Machine-learning estimates, not calculations

With surrogate HSE06, we obtain for a complex of substitutional Ca on the Sn sublattice and In replacing a Sn atom in rutile SnO2 a binding energy for Ca_Sn(0) + In_Sn(-1) → Ca_Sn–In_Sn(-1) of 0.51 eV.

Calculations on carbon on the oxygen site next to molybdenum on the scandium site in cubic Sc2O3 (Ia-3) with surrogate HSE06 yield a binding energy (attraction positive) for C_O(+2) + Mo_Sc(+1) → C_O–Mo_Sc(+3) of 1.03 eV.

With ML-HSE06, we obtain for chlorine substituting for sulfur next to an oxygen atom occupying a sulfur site in bulk 2H-MoS2 a neutral binding energy of 0.17 eV.

With ML-estimated HSE06, we obtain for a Ba_Zn substitution next to copper in place of one zinc atom in wurtzite ZnO a binding energy (positive if they attract) (Fermi level at the valence band's top) of 0.23 eV.

Calculations on the Li_Ga-V_Ga pair in beta-Ga2O3 with surrogate HSE06 yield a pair binding energy at total charge -3 of -0.24 eV.

With ML-estimated HSE06, we obtain for N replacing a Si atom beside Ga in place of one Si atom in 4H-SiC a binding energy (positive if they attract) (Fermi level at mid-gap) of 0.74 eV.

Calculations on K on In's site next to Se on P's site in zinc-blende InP with estimated HSE06 (remark: shallow levels aren't counted) yield a transition level below conduction band (+1/0) of 1.18 eV.

Calculations on a nearest-neighbor pair of tungsten substituting for hafnium and substitutional rhenium on the zirconium sublattice in Hf0.5Zr0.5O2 in hafnia's polar orthorhombic form, with Hf and Zr in alternate (001) planes with ML-HSE06 yield a binding energy of the pair in charge state -2 of 0.43 eV.

Calculations on a complex of a single Ca atom replacing Hf and a single Cr interstitial at nearest-neighbour separation in monoclinic HfO2 with ML-predicted HSE06 yield a binding energy (Fermi level at mid-gap) of 1.43 eV.

With surrogate HSE06, we obtain for substitutional tin on the zirconium sublattice beside scandium at a zirconium site in m-ZrO2 a binding energy with the Fermi level at the host's own trapped hole's level of 0.03 eV.

Calculations on mobile interstitial Te, q = 0 in BeO (P63mc) (wurtzite) with ML-predicted r2SCAN yield a migration barrier of 0.97 eV.

Calculations on Sn_Ga–V_Ga pair carrying total charge -1 in GaSb (zinc-blende) with ML-r2SCAN yield a migration barrier of 1.73 eV.

With ML-HSE06, we obtain for Na on the Mg sublattice in the first coordination shell of the Co_i defect in MgO (Fm-3m) a binding energy of the +2 complex of 1.6 eV.

With ML-predicted HSE06, we obtain for In on Al's site next to Mg on Al's site in θ-Al2O3 (remark: shallow levels aren't counted) a transition level above valence band (0/-1) of 0.7 eV.

With ML-predicted HSE06, we obtain for Fe occupying one Ga site immediately neighbouring B substituting for In in In0.5Ga0.5As, with In and Ga in alternate (001) planes (the real alloy is mostly random) a complex binding energy for total charge 0 of 0.07 eV.

Calculations on a P atom occupying a Te site next to interstitial Cr in zinc-blende CdTe with estimated HSE06 yield an energy lowering upon pairing, P_Te(-1) + Cr_i(+2) → P_Te–Cr_i(+1) of 1.01 eV.

Calculations on interstitial Cr paired with a F atom at an interstitial site in zinc-blende GaAs with ML-estimated HSE06 yield a neutral complex dissociation energy of 1.55 eV.

With ML-HSE06, we obtain for substitutional Ga on the Al site paired with the Te_N substitutional defect at nearest-neighbour distance in wurtzite AlN a fixed-charge binding energy (q = +1) of 0.2 eV.

With surrogate HSE06, we obtain for mobile interstitial Pd with charge +2 in LiTaO3 (R3c) (rhombohedral) a migration barrier of 1.9 eV.

With ML-estimated HSE06, we obtain for an extra, interstitial F atom beside Y on the Si site in sinoite (Si2N2O) a pair binding energy at total charge 0 of 1.69 eV.

With estimated HSE06, we obtain for a Cr atom at an interstitial site beside substitutional N on the O sublattice in hexagonal La2O3 a binding energy (positive if they attract) (N_O(-1) + Cr_i(-2) → N_O–Cr_i(-3)) of 0.08 eV.

With ML-HSE06, we obtain for a complex of Pt at a site normally held by Si and the Si interstitial at nearest-neighbour separation in diamond cubic Si a complex binding energy with E_F at the conduction band's bottom of 2.38 eV.

Calculations on the 0 state of interstitially diffusing Mn in hafnon, HfSiO4 with ML-estimated HSE06 yield a migration barrier of 0.56 eV.

Calculations on a K interstitial beside Be on the In site in InGaZnO4 (P2/m) (an ordered alloy) with surrogate HSE06 yield a binding energy associated with Be_In(0) + K_i(+1) → Be_In–K_i(+1) of 0.58 eV.

With surrogate HSE06, we obtain for the As_Si-O_N complex in beta-Si3N4 an equilibrium binding energy at the conduction band's bottom of -0.21 eV.

With ML-HSE06, we obtain for the Br_O-Y_Ti pair in rutile TiO2 (remark: shallow levels aren't counted) a transition level above valence band (+4/+2) of 0.38 eV.

Calculations on B-site Cd with an adjacent B vacancy, q = 0 in BAs (F-43m) (zinc-blende) with estimated r2SCAN yield a migration energy of 3.61 eV.

With ML-estimated HSE06, we obtain for the N_Se-Zr_W complex in 2H-WSe2 a binding energy (attraction positive) for N_Se(0) + Zr_W(-1) → N_Se–Zr_W(-1) of 0.53 eV.

With surrogate HSE, we obtain for vanadium on a lattice site next to interstitial Be in diamond-cubic germanium a binding energy E_b (positive = bound) for vanadium(Ge) (q = +1) + Be(i) (q = 0) -> (vanadium(Ge)–Be(i)) (q = +1) of 1.24 eV.

With ML-estimated HSE06, we obtain for a single Sc atom replacing Ge and Zn substituting for Ge on neighbouring sites in rutile GeO2 a binding energy (positive if they attract) (Fermi level at mid-gap) of -0.69 eV.

Calculations on substitutional Te on the O site immediately neighbouring one S atom in place of a host O atom in alpha-quartz SiO2 (P3221) with ML-estimated HSE06 yield a complex binding energy with E_F at the valence band's top of 0.41 eV.

Calculations on the Mg_B-Nb_B complex in zinc-blende BN with ML-HSE06 (remark: shallow levels aren't counted) yield a transition level above valence band (0/-1) of 4.41 eV.